Surrogate-model predictions

1. Gd2BiO2(101) [I4/mmm]/NiB(111) [Cmcm] junction: ML-r2SCAN+rVV10 work of separation 1.56 J m⁻²
2. YGe3(010) [Cmcm]/Nb3B4(001) [Immm] junction: ML-r2SCAN+rVV10 work of separation 3.78 J m⁻²
3. YPt2(110) [Fd-3m]/Bi4Ge3O12(110) [I-43d] junction: ML-r2SCAN+rVV10 (remark: this method failed a lab check: work of separation) work of separation 2.59 J m⁻²
4. Fd-3m NdPt2(111) on Pnma Co2Si(001): ML-r2SCAN+rVV10 work of separation 3.54 J m⁻²
5. SrNb4O6(001) [P4/mmm]/LaZn5(10-10) [P6/mmm] junction: ML-r2SCAN+rVV10 work of separation 1.8 J m⁻²
6. LuRh2(111) [Fd-3m]/Ag3Sn(100) [Pmmn] junction: ML-r2SCAN+rVV10 work of separation 2.94 J m⁻²
7. R3m BaTiO3(11-20) on P21/c Ca3WO6(010): ML-r2SCAN+rVV10 work of separation 2.45 J m⁻²
8. Mo(111) [Im-3m]/YSi(010) [Cmcm] junction: ML-r2SCAN+rVV10 work of separation 3.24 J m⁻²
9. P63/mmc Nb2GaC(0001) on P-3m1 SrMg2Sb2(0001): ML-r2SCAN+rVV10 (remark: this method failed a lab check: work of separation) work of separation 2.2 J m⁻²
10. ZrGe2(010) [Cmcm]/Cu2GeS3(010) [Cc] junction: ML-r2SCAN+rVV10 (remark: this method failed a lab check: work of separation) work of separation 1.83 J m⁻²
11. Ni3Se2(11-20) [R32]/ThGe(100) [Fm-3m] junction: ML-r2SCAN+rVV10 work of separation 2.94 J m⁻²
12. TaP(103) [I41md]/Rb2S(110) [Fm-3m] junction: ML-r2SCAN+rVV10 (remark: this method failed a lab check: work of separation) work of separation 0.74 J m⁻²
13. CaNb2O4(100) [Pbcm]/BaSnO3(110) [Pm-3m] junction: ML-r2SCAN+rVV10 work of separation 1.72 J m⁻²
14. R3m GeTe(11-20) on Cmcm CaPtO3(110): ML-r2SCAN+rVV10 work of separation 1.72 J m⁻²
15. TiSe2(0001) [P-3m1]/TiAl3(112) [I4/mmm] junction: ML-r2SCAN+rVV10 work of separation 1.11 J m⁻²
16. Ti3SiC2(0001) [P63/mmc]/RuO2(101) [P42/mnm] junction: ML-r2SCAN+rVV10 work of separation 5.64 J m⁻²
17. Ti2InN(10-10) [P63/mmc]/NbN(10-10) [P-6m2] junction: ML-r2SCAN+rVV10 work of separation 2.2 J m⁻²
18. In(001) [I4/mmm]/TiAl(001) [P4/mmm] junction: ML-r2SCAN+rVV10 work of separation 2.97 J m⁻²
19. Pb(111) on SrVO3(110) (cubic perovskite structure): ML-r2SCAN+rVV10 (remark: this method has passed no lab check, and failed one on pairs that react) work of separation 0.51 J m⁻²
20. Nb3Se4(10-10) [P63/m]/Be(0001) [P63/mmc] junction: ML-r2SCAN+rVV10 work of separation 1.56 J m⁻²
21. Ba(110) on Ni2Si(101) (Co2Si structure): ML-r2SCAN+rVV10 (remark: this method has passed no lab check, and failed one on pairs that react) work of separation 2.19 J m⁻²
22. ThRh3(111) [Pm-3m]/Ag(110) [Fm-3m] junction: ML-r2SCAN+rVV10 work of separation 2.48 J m⁻²
23. Zr3Te(100) [I-4]/VNi3(001) [I4/mmm] junction: ML-r2SCAN+rVV10 work of separation 3.49 J m⁻²
24. ZrS(001) [P4/nmm]/ThOS(001) [P4/nmm] junction: ML-r2SCAN+rVV10 (remark: this method failed a lab check: work of separation) work of separation 0.49 J m⁻²
25. Nb(110)–Si-terminated A15-type Mo3Si(110) interface: ML-r2SCAN+rVV10 (remark: this method has passed no lab check, and failed one on pairs that react) work of separation 4.11 J m⁻²
26. ScPd3(111) [Pm-3m]/ZrRh3(100) [Pm-3m] junction: ML-r2SCAN+rVV10 work of separation 3.76 J m⁻²
27. Al6Ge5(10-11) [R-3c]/CaNb2O4(010) [Pbcm] junction: ML-r2SCAN+rVV10 work of separation 1.23 J m⁻²
28. K(100) [Im-3m]/Pt(111) [Fm-3m] junction: ML-r2SCAN+rVV10 work of separation 1.91 J m⁻²
29. P4/nmm Ta2Se(001) on F-43m CuI(110): ML-r2SCAN+rVV10 (remark: this method failed a lab check: work of separation) work of separation 0.27 J m⁻²
30. WSi2(001) [I4/mmm]/TiO2(100) [P42/mnm] junction: ML-r2SCAN+rVV10 (remark: this method failed a lab check: work of separation) work of separation 1.73 J m⁻²
31. Ta(110) on RuB2(110) (ruthenium diboride structure): ML-r2SCAN+rVV10 (remark: this method has passed no lab check, and failed one on pairs that react) work of separation 5.42 J m⁻²
32. NiAs(10-10) [P63/mmc]/KBiS2(10-14) [R-3m] junction: ML-r2SCAN+rVV10 (remark: this method failed a lab check: work of separation) work of separation 0.45 J m⁻²